Surrogate-model predictions

| crystal | method | remark | interfacial work of separation [J m⁻²] |
|---|---|---|---|
| barium metasilicate (001) on top of indium arsenide (110) | estimated r²SCAN+rVV10 | - | 0.38 |
| silver (110) on top of cobalt chromite (100) | estimated r²SCAN+rVV10 | this method failed a lab check: work of separation | 1.39 |
| barium hydride iodide (001) on top of lead selenide (100) | estimated r²SCAN+rVV10 | - | 0.21 |
| potassium peroxide (010) on top of HgCdO2 (100) | estimated r²SCAN+rVV10 | - | 0.75 |
| Ti2GaN (0001) on top of Ga4GeO8 (20-1) | estimated r²SCAN+rVV10 | this method failed a lab check: work of separation | 4.09 |
| LuPd (111) on top of fcc cobalt (100) | estimated r²SCAN+rVV10 | - | 3.04 |
| Zr(0001) on Ca-ended CaZrO3(010) (orthorhombic perovskite structure) | estimated r²SCAN+rVV10 | this method failed a lab check: a work of adhesion's change between two substrates | 1.68 |
| lithium (100) on top of NiSi3P4 (100) | estimated r²SCAN+rVV10 | this method failed a lab check: work of separation | 2.28 |